# ML estimates for possibly hypothetical materials (not first-principles results)

With ML-DFT (r2SCAN), we obtain for Co<sub>4</sub>AcO<sub>8</sub> in C2/m an arithmetic mean of the phonon frequencies of 424 cm^-1. Calculations on In<sub>6</sub>Sc<sub>2</sub>Ge<sub>4</sub>TeSe<sub>3</sub> in R-3m with ML-DFT (r2SCAN) yield an arithmetic mean of the phonon frequencies of 131 cm^-1. Calculations on GaHgPSe in R3m with ML-r²SCAN+rVV10 yield an arithmetic mean of the phonon frequencies of 173 cm^-1. With ML-r²SCAN+U, we obtain for La<sub>3</sub>VO<sub>8</sub>H<sub>3</sub> in P2<sub>1</sub>/m an arithmetic mean of the phonon frequencies of 571 cm^-1.